Q: What does ML-HSE give for Al$_{0.54}$Si$_{0.27}$La$_{0.19}$O$_{1.64}$ glass (remark: a learned potential made the glass)?
A: The predicted energy gap including band tails is 5.52 eV.

Task: estimate the ML-r²SCAN result for amorphous Mg49Si29Al15Ta7 oxide (remark: a learned potential made the glass).
Answer: predicted energy gap including band tails 4.18 eV

Q: What does ML-HSE give for amorphous As30Ge22Ga14Se29Te5 (remark: a learned potential made the glass)?
A: The predicted band gap excluding tail states is 1.78 eV.

Task: estimate the ML-r2SCAN+D3 result for As$_{0.6}$Te$_{0.29}$Se$_{0.09}$Sb$_{0.02}$ glass (remark: a learned potential made the glass).
Answer: predicted band gap excluding tail states 1.15 eV

Task: estimate the ML-r2SCAN+D3 result for Se$_{0.47}$Sb$_{0.22}$Si$_{0.21}$As$_{0.1}$ glass (remark: a learned potential made the glass).
Answer: predicted band gap excluding tail states 1.67 eV

Task: estimate the ML-HSE result for Sc$_{0.33}$Si$_{0.33}$Al$_{0.24}$Ti$_{0.1}$O$_{1.72}$ glass (remark: a learned potential made the glass).
Answer: predicted energy gap including band tails 4.77 eV

Q: What does ML-r²SCAN give for silicon scandium aluminum oxynitride glass (Si$_{0.4}$Sc$_{0.37}$Al$_{0.23}$O$_{1.366}$N$_{0.222}$) (remark: a learned potential made the glass)?
A: The predicted energy gap including band tails is 3.48 eV.

Q: What does ML-r²SCAN give for Si$_{0.56}$Mg$_{0.3}$Al$_{0.14}$O$_{1.63}$ glass (remark: a learned potential made the glass)?
A: The predicted energy gap including band tails is 4.36 eV.

Task: estimate the ML-HSE result for silicon titanium strontium oxynitride glass (Si$_{0.44}$Ti$_{0.42}$Sr$_{0.14}$O$_{1.645}$N$_{0.143}$) (remark: a learned potential made the glass).
Answer: predicted energy gap including band tails 3.81 eV

Q: What does ML-HSE give for Te$_{0.76}$Ge$_{0.18}$Se$_{0.06}$ glass (remark: a learned potential made the glass)?
A: The predicted band gap excluding tail states is 1.29 eV.

Task: estimate the ML-r²SCAN result for amorphous Si46Ta38Y16 oxynitride with 40% N (remark: a learned potential made the glass).
Answer: predicted energy gap including band tails 2.64 eV

Q: What does ML-HSE give for Si$_{0.36}$Ta$_{0.33}$Ti$_{0.31}$O$_{2.17}$ glass (remark: a learned potential made the glass)?
A: The predicted energy gap including band tails is 4.51 eV.

Task: estimate the ML-r²SCAN result for amorphous Si41Al32Ta27 oxynitride with 7% N (remark: a learned potential made the glass).
Answer: predicted energy gap including band tails 3.26 eV

Task: estimate the ML-r²SCAN result for Sc$_{0.45}$Mg$_{0.29}$Si$_{0.14}$Ta$_{0.12}$O$_{1.54}$ glass (remark: a learned potential made the glass).
Answer: predicted energy gap including band tails 4.05 eV

Q: What does ML-r²SCAN give for amorphous La56Si26Sc18 oxide (remark: a learned potential made the glass)?
A: The predicted energy gap including band tails is 4.28 eV.

Task: estimate the ML-r²SCAN result for tellurium magnesium oxynitride glass (Te$_{0.8}$Mg$_{0.2}$O$_{1.116}$N$_{0.456}$) (remark: a learned potential made the glass).
Answer: predicted energy gap including band tails 1.92 eV

Task: estimate the ML-HSE result for a-Si0.9Y0.06Ta0.04Ox (remark: a learned potential made the glass).
Answer: predicted energy gap including band tails 5.96 eV

Task: estimate the ML-HSE result for Se$_{0.66}$As$_{0.21}$S$_{0.13}$ glass (remark: a learned potential made the glass).
Answer: predicted band gap excluding tail states 2.23 eV

Q: What does ML-HSE give for amorphous Si70Y25Ta5 oxide (remark: a learned potential made the glass)?
A: The predicted energy gap including band tails is 5.66 eV.

Task: estimate the ML-HSE result for amorphous As48Sc42Y10 oxide (remark: a learned potential made the glass).
Answer: predicted energy gap including band tails 4.91 eV

Q: What does ML-r²SCAN give for amorphous Si63Sr27Y10 oxynitride with 12% N (remark: a learned potential made the glass)?
A: The predicted energy gap including band tails is 3.79 eV.

Q: What does ML-HSE give for silicon aluminum yttrium oxynitride glass (Si$_{0.68}$Al$_{0.21}$Y$_{0.11}$O$_{1.338}$N$_{0.335}$) (remark: a learned potential made the glass)?
A: The predicted energy gap including band tails is 4.80 eV.

Q: What does ML-r2SCAN+D3 give for Te$_{0.47}$Ge$_{0.41}$Sb$_{0.08}$Ga$_{0.04}$ glass (remark: a learned potential made the glass)?
A: The predicted band gap excluding tail states is 0.98 eV.

Task: estimate the ML-r²SCAN result for silicon aluminum titanium oxynitride glass (Si$_{0.7}$Al$_{0.24}$Ti$_{0.06}$O$_{1.561}$N$_{0.213}$) (remark: a learned potential made the glass).
Answer: predicted energy gap including band tails 2.64 eV